Surrogate-model predictions

formula & space group & case & method & result \\
\hline
InGaZnO4 & P2/m, #10 & O–P complex (O(Ga)–P(In)), ordered alloy & ML-HSE06 & pairing energy (isolated defects minus complex) for O(Ga)^{-} + P(In)^{2+} → (O(Ga)–P(In))^{+} 1.29 eV \\
4H-SiC & - & S–Sb complex (S(C)–Sb(Si)) & surrogate HSE06 & pairing energy (isolated defects minus complex) for Fermi level at the conduction band minimum 0.65 eV \\
α-Al2O3 & R-3c, #167 & F–Sc complex (F(O)–Sc(Al)) & ML-estimated HSE06 & pairing energy (isolated defects minus complex) for neutral pair from neutral constituents 1.05 eV \\
monoclinic HfO2 & - & La–P complex (La(Hf)–P(Hf)) & surrogate HSE06 & pairing energy (isolated defects minus complex) for Fermi level at the conduction band minimum -0.06 eV \\
c-In2O3 & - & Y–vacancy complex (Y(In)–V(O)) & ML-HSE06 & pairing energy (isolated defects minus complex) for neutral pair from neutral constituents -0.22 eV \\
monoclinic ZrO2 & - & Cu–Cl complex (Cu(Zr)–Cl(i)) & surrogate HSE06 & pairing energy (isolated defects minus complex) for Cu(Zr)^{-} + Cl(i)^{+} → (Cu(Zr)–Cl(i))^{0} 1.63 eV \\
molybdenite (MoS2) & P6_3/mmc, #194 & Ca–Hf complex (Ca(Mo)–Hf(Mo)) & surrogate HSE06 & pairing energy (isolated defects minus complex) for Ca(Mo)^{0} + Hf(Mo)^{0} → (Ca(Mo)–Hf(Mo))^{0} 0.86 eV \\
β-Si3N4 & - & As–C complex (As(Si)–C(N)) & estimated HSE06 & pairing energy (isolated defects minus complex) for As(Si)^{+} + C(N)^{0} → (As(Si)–C(N))^{+} 0.54 eV \\
β-Ga2O3 & - & As–Lu complex (As(O)–Lu(Ga)) & surrogate HSE06 & pairing energy (isolated defects minus complex) for neutral pair from neutral constituents -0.2 eV \\
rutile SnO2 & P42/mnm & Ge on Sn's site next to interstitial H & ML-estimated HSE06 & pairing energy (isolated defects minus complex) for Ge(Sn)^{0} + H(i)^{+} → (Ge(Sn)–H(i))^{+} 0.21 eV \\
diamond cubic Si & Fd-3m & P on Si's site next to interstitial H & ML-HSE06 & pairing energy (isolated defects minus complex) for P(Si)^{+} + H(i)^{+} → (P(Si)–H(i))^{2+} -0.48 eV \\
α-quartz GeO2 & P3_121, #152 & La–Sc complex (La(Ge)–Sc(Ge)) & ML-HSE06 & pairing energy (isolated defects minus complex) for Fermi level in the middle of the gap -0.18 eV \\